Estimates, from a fitted model

Columns: ML-estimated linear thermal expansion coefficient [10⁻⁶/K]; ML-estimated Debye temperature [kelvins]; ML-estimated Young's modulus [GPa]; ML-estimated formation enthalpy per atom [eV atom⁻¹]
GdSbO4 = 6.9 410 162 -2.66
Na2F = 44.2 330 27.9 -1.90
Ti0.98Au0.02C0.96 = 8.3 890 456 -0.96
Cs4InMg2S10Tm3 = 18.4 220 49.4 -1.86
F15Hf3In = 11.2 330 93 -3.70
Zn6B6As9P = 7.9 400 152 -0.13
Mg2.99Y0.01Sb0.9Bi1.1 = 20.7 190 37.8 -0.41
SiRu3 = 8.9 430 313 -0.27
Pt5SiB2 = 9.7 240 167 -0.39
Tl3LaB6O12 = 16.7 260 49.3 -2.42
K3HW2O8 = 33.4 220 30.9 -2.19
Ge2OF2 = 22.0 230 32.6 -1.84
Fe5ZnS2N2O9 = 9.4 410 90 -1.31
Fe6CrSiO4 = 11.5 470 179 -1.21
BiInLuNaO5 = 12.0 350 131 -2.22
ZnAg0.95Sb0.9P0.1 = 18.8 200 57 -0.07
Eu2S3 = 13.8 260 85 -2.18
Cr6Te10Pb = 11.4 190 61 -0.39
Cu0.96Ni0.04 = 16.3 350 136 0.00
Sn5CoCe = 15.4 240 98 -0.41
RbYW2O8 = 10.2 320 99 -2.71
ZrSe = 10.1 350 164 -1.45
KGd0.97Bi0.03W2O8 = 12.3 310 93 -2.68
BrN = 41.5 120 11.1 0.23
CaCu3Ti3.91Fe0.09O12 (Im-3, no. 204) = 9.4 630 264 -2.58
Ag0.98Fe0.2Co0.8O2 = 7.3 350 129 -0.99
CoNbSr2O6 (P2_1/c, no. 14) = 9.2 500 227 -2.81
SnPtS = 8.7 310 160 -0.67
RbH7O4 = 29.4 310 26.9 -1.20
PtSrF = 17.1 260 101 -2.42
Sm6SiRu6O23 = 7.3 460 191 -2.50
Ce0.11Ho0.89 = 10.2 170 57 -0.07